Hf(101̄0)–monolayer HfS₂ interface
functional: ML-r²SCAN+rVV10
unrelaxed work of adhesion: 2.74 J m⁻²